These calculated values have been blurred a little, so none is exact.

The approximate hybrid DFT (HSE06) prediction for the binding energy (positive if they attract) (Fermi level at the conduction band's bottom) of Cd on Ga's site next to N on P's site in zinc-blende GaP (F-43m) is 0.08 eV.
We consider a Σ9(221) Ir grain boundary with the atom at the expanded site removed, for which the approximate DFT (r2SCAN) segregation energy per defect is about -1.26 eV.
With the approximate dielectric-dependent hybrid with spin–orbit coupling functional, the electron barrier from the first layer into the second for the BaZr0.75Ti0.25O3–YScO3 heterointerface, strained to PrScO3 (001) (remark: this method failed a lab check: barrier for electrons) works out to 1.90 eV.
Next is substitutional In on Si site 4 (1 Ti and 4 Si neighbors) in layer 4 of the a-Ti0.50Si0.50/Si interface (sample 11), where approximate r2SCAN (VASP, relaxed, spin orbit: False) puts the shift of the electron barrier at about 0.33 eV.
The table lists the approximate r2SCAN (VASP, relaxed, spin orbit: False) segregation energy from the bulk for an amorphous Ti0.50Si0.50 contact on Si (sample 25) with Sb at void site 1 of the film, next to 1 Ti and 8 Si atoms as -1.09 eV.
Within approximate hybrid DFT (HSE06), the binding energy (positive if they attract) (between neutral defects) for Pt_Si–H_i in silicon (Si) comes to about 1.7 eV.
Q: What is the approximate hybrid DFT (HSE06) binding energy (positive if they attract) (Fermi level at the conduction band's bottom) for F_O–V_O in alpha-stannous oxide (P4/nmm)? A: -0.26 eV.
Based on approximate DFT (r2SCAN), the migration barrier (in all three dimensions) for diffusion of the F_O-V_O complex in indium(III) oxide (In2O3) (Ia-3, bixbyite, charge state +3) (remark: The guest and the vacancy have formal charges of one sign, so they may repel, and be kept together only by the definition) is estimated at 1.09 eV.
Method: approximate DFT (r2SCAN); property: vacancy formation energy; structure: diffusion of the Nb_Ru-V_Ru complex in ruthenium metal (Ru); value: 2.75 eV.
